Wherever a method is named below, the value is a machine-learned estimate of what it would give, not a calculation or measurement. Some random noise has been added.

Next is a substitutional Hf impurity at the Si site adjacent to a substitutional Pd impurity at the Si site in zinc-blende Si<sub>0.5</sub>Ge<sub>0.5</sub> (F-43m, ordered mixed crystal), where ML-HSE06 puts the E<sub>b</sub> for neutral pair from neutral constituents (positive means attraction) at 1.1 eV.
Based on ML-HSE06, the binding energy (positive if they attract) (between neutral defects) for the molybdenum-cobalt pair (Mo_i–Co_i) in α-tin monoxide (P4/nmm, #129) is estimated at about 1.0 eV.
The value we adopt for the ML-HSE06 complex binding energy for neutral defects (positive means attraction) of a defect pair of a Fe interstitial defect and a Pd interstitial defect in zincblende Si0.5Ge0.5 (F-43m, long-range-ordered alloy) is 0.53 eV.
Method: ML-r2SCAN; property: segregation energy per dopant atom; structure: the Se-on-Si substitution located at the SiGe(001)/a-Ti₀.₆Zn₀.₄O₁.₆ boundary (remark: an idealized interface; a learned potential made the glass); value: -0.96 eV.
Within ML-HSE06, the interstitial trapping energy for an extra Cu atom between lattice sites bound to the S4V cluster in diamond-cubic Ge (Fd-3m) (remark: all defects neutral) comes to 2.07 eV.
For the segregation energy (final minus initial energy as the dopant leaves the semiconductor interior for the best interface site) of a single H interstitial at the interface of YRh on Si(111) (remark: an idealized interface), ML-r2SCAN yields -2.0 eV.
If ML-HSE06 is used for an extra Zr atom on the monolayer as a nearest neighbour of Zr occupying one Mo site in single-layer MoS₂, the resulting neutral-state binding energy is about 1.4 eV.
Turning to Hf-terminated SrHfO₃(101) coated with Mg(0001), with N at 5.3 atoms per nm² at the boundary (remark: this method failed a lab check: a work of adhesion's change between two substrates), the ML-r²SCAN+rVV10 impurity-modified work of separation amounts to 1.6 J/m^2.
Note on the Pb(111)/B-terminated VB₂(0001) junction incorporating 5.8 Cl atoms per square nanometre (remark: not checked against measurements): relaxed work of separation (cost per unit area of detaching the film, with the impurity on the more favourable face) with ML-r2SCAN is 0.0 J/m^2.
The predicted binding energy (positive if they attract) (between neutral defects) for a tungsten–nitrogen defect pair (W_{Sn}–N_{O}) in rutile tin dioxide (P42/mnm, #136), using ML-HSE06, is about 1.5 eV.
